GaN/In0.1875Al0.375Ga0.4375N on AlN(0001) was studied in ML-HSE06 + spin-orbit coupling (remark: this method failed a lab check), where its barrier height for holes going from the first layer to the second layer equals 0.0 eV.
Within ML-HSE06 + spin-orbit coupling, the SiGe (Ge fraction 0.28125)/Si0.375Ge0.5Sn0.125 heterojunction, pseudomorphic on Si0.25Ge0.75(001) (remark: this method failed a lab check) is found to have a barrier height for holes going from the first layer to the second layer of -0.4 eV.
InAs0.9375Sb0.0625/Al0.875Ga0.125Sb on GaSb(001) was studied in ML-HSE06 + spin-orbit coupling (remark: this method failed a lab check), where its barrier height for holes going from the first layer to the second layer equals -0.2 eV.
Zn0.1875Cd0.3125Mg0.5S/AlAs0.8125Sb0.1875 on GaAs(001) was studied in ML-HSE06 + spin-orbit coupling (remark: this method failed a lab check), where its barrier height for holes going from the first layer to the second layer equals -2.0 eV.
Within ML-HSE06 + spin-orbit coupling, the CdSTe (Te fraction 0.25)/InAlP (In fraction 0.3125) heterojunction, pseudomorphic on InP(110) (remark: this method failed a lab check) is found to have a barrier height for holes going from the first layer to the second layer of -0.1 eV.
the InGaP (In fraction 0.25)/InAlP (In fraction 0.125) heterojunction, pseudomorphic on InP(001) was studied in ML-HSE06 + spin-orbit coupling (remark: this method failed a lab check), where its barrier height for holes going from the first layer to the second layer equals 0.4 eV.
the InAsP (P fraction 0.75)/In0.6875Al0.0625Ga0.25As heterojunction, pseudomorphic on GaSb(001) was studied in ML-HSE06 + spin-orbit coupling (remark: this method failed a lab check), where its barrier height for holes going from the first layer to the second layer equals -0.2 eV.
Within ML-HSE06 + spin-orbit coupling, the Sn/AlAs heterojunction, pseudomorphic on In0.25Al0.75As(110) (remark: this method failed a lab check) is found to have a barrier height for holes going from the first layer to the second layer of 1.3 eV.
Within ML-HSE06 + spin-orbit coupling, the ZnMgSe (Zn fraction 0.8125)/GaSb heterojunction, pseudomorphic on GaAs0.3125P0.6875(001) (remark: this method failed a lab check) is found to have a barrier height for holes going from the first layer to the second layer of -2.2 eV.
the AlGaN (Al fraction 0.125)/In0.3125Al0.4375Ga0.25N heterojunction, pseudomorphic on In0.1875Ga0.8125N(0001) was studied in ML-HSE06 + spin-orbit coupling (remark: this method failed a lab check), where its barrier height for holes going from the first layer to the second layer equals 0.0 eV.
Within ML-HSE06 + spin-orbit coupling, the InAlAs (In fraction 0.1875)/Zn0.4375Cd0.5625S0.6875Te0.3125 heterojunction, pseudomorphic on In0.9375Al0.0625P(001) (remark: this method failed a lab check) is found to have a barrier height for holes going from the first layer to the second layer of 0.3 eV.
Hg0.625Cd0.375S0.3125Se0.6875/In0.75Al0.25As0.5P0.5 on InP(001) was studied in ML-HSE06 + spin-orbit coupling (remark: this method failed a lab check), where its barrier height for holes going from the first layer to the second layer equals 0.0 eV.
Within ML-HSE06 + spin-orbit coupling, InAs0.875Sb0.125/In0.6875Al0.3125As0.6875N0.3125 on GaAs(001) (remark: this method failed a lab check) is found to have a barrier height for holes going from the first layer to the second layer of 0.5 eV.
the InGaAs (In fraction 0.6875)/In0.25Al0.75As0.5625Sb0.4375 heterojunction, pseudomorphic on AlP0.625Sb0.375(001) was studied in ML-HSE06 + spin-orbit coupling (remark: this method failed a lab check), where its barrier height for holes going from the first layer to the second layer equals -0.1 eV.
the GaSb/In0.5Al0.5As0.9375P0.0625 heterojunction, pseudomorphic on InSb(001) was studied in ML-HSE06 + spin-orbit coupling (remark: this method failed a lab check), where its barrier height for holes going from the first layer to the second layer equals 0.5 eV.
Within ML-HSE06 + spin-orbit coupling, the InGaSb (In fraction 0.25)/GaSb heterojunction, pseudomorphic on In0.3125Al0.6875As(001) (remark: this method failed a lab check) is found to have a barrier height for holes going from the first layer to the second layer of 0.1 eV.